{"compound": "wolframite-type zinc tungstate (010)/lead(001) interface", "method": "ML-r2SCAN+rVV10", "remark": "this method failed a lab check", "work of interfacial separation per unit area [J/m2]": 0.39}
{"compound": "TiO2-terminated cubic perovskite-type barium titanate (001)/cobalt(0001) interface", "method": "ML-r2SCAN+rVV10", "remark": "this method failed a lab check", "work of interfacial separation per unit area [J/m2]": 1.71}
{"compound": "molybdenum disilicide-type tungsten disilicide (101)/rhenium(0001) interface", "method": "ML-r2SCAN+rVV10", "remark": "this method failed a lab check", "work of interfacial separation per unit area [J/m2]": 4.47}
{"compound": "B-terminated CuAl2-type ditantalum boride (001)/antimony(0001) interface", "method": "ML-r2SCAN+rVV10", "remark": "this method failed a lab check", "work of interfacial separation per unit area [J/m2]": 1.40}
{"compound": "TiAl(101) on GeO2(110) (rutile structure)", "method": "ML-r2SCAN+rVV10", "remark": "this method failed a lab check", "work of interfacial separation per unit area [J/m2]": 2.35}
{"compound": "lithiophosphate-type lithium phosphate (010)/gold(111) interface", "method": "ML-r2SCAN+rVV10", "remark": "this method failed a lab check", "work of interfacial separation per unit area [J/m2]": 0.54}
{"compound": "B-type pentoxide-type tantalum pentoxide (111)/iridium(111) interface", "method": "ML-r2SCAN+rVV10", "remark": "this method failed a lab check", "work of interfacial separation per unit area [J/m2]": 1.23}
{"compound": "Rh(111) on ZrO2(100) (polar orthorhombic hafnia structure)", "method": "ML-r2SCAN+rVV10", "remark": "this method failed a lab check", "work of interfacial separation per unit area [J/m2]": 1.61}
{"compound": "ilmenite-type zinc metatitanate (0001)/lead(001) interface", "method": "ML-r2SCAN+rVV10", "remark": "this method failed a lab check", "work of interfacial separation per unit area [J/m2]": 0.61}
{"compound": "Fe(110) on Ti-ended Ti5Si3(10−11) (Mn5Si3 structure)", "method": "ML-r2SCAN+rVV10", "remark": "this method failed a lab check", "work of interfacial separation per unit area [J/m2]": 3.89}
{"compound": "Sb(0001) on HfN(001) (rock salt structure)", "method": "ML-r2SCAN+rVV10", "remark": "this method failed a lab check", "work of interfacial separation per unit area [J/m2]": 1.29}
{"compound": "Co2Si-type dinickel silicide (101)/copper(111) interface", "method": "ML-r2SCAN+rVV10", "remark": "this method failed a lab check", "work of interfacial separation per unit area [J/m2]": 3.46}
{"compound": "ζ-Fe2N-type divanadium carbide (110)/CuAu(101) interface", "method": "ML-r2SCAN+rVV10", "remark": "this method failed a lab check", "work of interfacial separation per unit area [J/m2]": 3.31}
{"compound": "calcium hexaboride-type lanthanum hexaboride (111)/cadmium(0001) interface", "method": "ML-r2SCAN+rVV10", "remark": "this method failed a lab check", "work of interfacial separation per unit area [J/m2]": 0.88}
{"compound": "TiO2-terminated cubic perovskite-type strontium titanate (001)/CuZn(110) interface", "method": "ML-r2SCAN+rVV10", "remark": "this method failed a lab check", "work of interfacial separation per unit area [J/m2]": 0.94}
{"compound": "C-terminated antiperovskite-type Ti₃AlC(001)/molybdenum(110) interface", "method": "ML-r2SCAN+rVV10", "remark": "this method failed a lab check", "work of interfacial separation per unit area [J/m2]": 4.38}
{"compound": "FeB-type titanium monosilicide (001)/rhenium(0001) interface", "method": "ML-r2SCAN+rVV10", "remark": "this method failed a lab check", "work of interfacial separation per unit area [J/m2]": 4.14}
{"compound": "Ta-terminated ε-Fe2N-type ditantalum nitride (0001)/CuPd(110) interface", "method": "ML-r2SCAN+rVV10", "remark": "this method failed a lab check", "work of interfacial separation per unit area [J/m2]": 5.02}
{"compound": "rhombohedral MoB2-type molybdenum diboride (011̄2)/calcium(001) interface", "method": "ML-r2SCAN+rVV10", "remark": "this method failed a lab check", "work of interfacial separation per unit area [J/m2]": 2.49}
{"compound": "C40-type vanadium disilicide (112̄1)/barium(110) interface", "method": "ML-r2SCAN+rVV10", "remark": "this method failed a lab check", "work of interfacial separation per unit area [J/m2]": 1.74}
{"compound": "rock salt-type sodium chloride (001)/thallium(0001) interface", "method": "ML-r2SCAN+rVV10", "remark": "this method failed a lab check", "work of interfacial separation per unit area [J/m2]": 0.26}
{"compound": "Co(0001) on CaWO4(112) (scheelite structure)", "method": "ML-r2SCAN+rVV10", "remark": "this method failed a lab check", "work of interfacial separation per unit area [J/m2]": 0.83}
{"compound": "MnP-type platinum silicide (210)/iron(110) interface", "method": "ML-r2SCAN+rVV10", "remark": "this method failed a lab check", "work of interfacial separation per unit area [J/m2]": 3.49}
{"compound": "calcium hexaboride-type yttrium hexaboride (111)/chromium(110) interface", "method": "ML-r2SCAN+rVV10", "remark": "this method failed a lab check", "work of interfacial separation per unit area [J/m2]": 3.16}
{"compound": "Zn(0001) on B-ended Mo2B(001) (CuAl2 structure)", "method": "ML-r2SCAN+rVV10", "remark": "this method failed a lab check", "work of interfacial separation per unit area [J/m2]": 2.18}
{"compound": "Bi(0001) on CdF2(111) (fluorite structure)", "method": "ML-r2SCAN+rVV10", "remark": "this method failed a lab check", "work of interfacial separation per unit area [J/m2]": 0.38}
{"compound": "orthorhombic perovskite-type calcium titanate (001)/cobalt aluminide (110) interface", "method": "ML-r2SCAN+rVV10", "remark": "this method failed a lab check", "work of interfacial separation per unit area [J/m2]": 1.30}
{"compound": "α-MoB-type tungsten monoboride (112)/Pt₃Sn(111) interface", "method": "ML-r2SCAN+rVV10", "remark": "this method failed a lab check", "work of interfacial separation per unit area [J/m2]": 3.41}
{"compound": "VSi-terminated A15-type trivanadium silicide (001)/barium(110) interface", "method": "ML-r2SCAN+rVV10", "remark": "this method failed a lab check", "work of interfacial separation per unit area [J/m2]": 1.90}
{"compound": "ζ-Fe2N-type dimolybdenum carbide (111)/copper(111) interface", "method": "ML-r2SCAN+rVV10", "remark": "this method failed a lab check", "work of interfacial separation per unit area [J/m2]": 3.10}
{"compound": "rutile-type iridium oxide (101)/cobalt(0001) interface", "method": "ML-r2SCAN+rVV10", "remark": "this method failed a lab check", "work of interfacial separation per unit area [J/m2]": 3.14}
{"compound": "W(110) on Sr2TiO4(001) (K2NiF4 structure)", "method": "ML-r2SCAN+rVV10", "remark": "this method failed a lab check", "work of interfacial separation per unit area [J/m2]": 1.38}